Estimates, from a fitted model

Columns: ML-estimated volume modulus [GPa]; ML-estimated Debye θ [kelvins]; ML-estimated mean atomic volume [Å³]; ML-estimated rigidity [GPa]
AlCHfNb: 174, 471, 15.15, 112
Zr0.2Ta0.8C0.994: 312, 612, 11.27, 215
Zr4Pb2O: 120, 216, 20.0, 49.6
K4GdBO5: 49.9, 305, 17.26, 20.1
VTe₀.₆S₂.₄: 39.1, 253, 20.0, 20.8
PbS₀.₈Se₀.₂: 53, 181, 26.7, 28.9
I₃Rb: 6.3, 91.2, 45.6, 3.91
LiB2: 100, 948, 9.19, 73
S3H2Te: 13.3, 193, 19.48, 8.0
Cr₃Eu₃Gd₂O₁₅: 120, 366, 13.71, 45.7
V2GaO9: 27.8, 332, 15.54, 19.1
I4/mmm Ba2Cu2NiTe2O2: 56, 195, 20.2, 28.8
In₁₂Te: 39.5, 126, 27.3, 10.0
HoAuCd: 88, 201, 22.0, 31.5
In₁.₇Sn₀.₃O₃: 178, 424, 12.58, 64
BiNbS₄: 40.4, 215, 22.6, 21.2